A fitted model's guesses for materials that may not exist (not first-principles results):

compound	symmetry	theory	result
LaNi$_{2}$P$_{2}$	No. 129	ML-DFT-r2SCAN	plasma energy ħω_p 3.60 eV
Eu$_{3}$ZrAl$_{2}$Au$_{4}$	No. 57	ML-DFT-r2SCAN	plasma energy ħω_p 2.02 eV
TiRu$_{3}$P$_{2}$	No. 26	ML-DFT-r2SCAN	Drude plasma frequency calculated with r2SCAN 1.43 eV
La$_{2}$MgCu$_{4}$Al$_{3}$	No. 115	ML-DFT-r2SCAN	plasma energy ħω_p 4.09 eV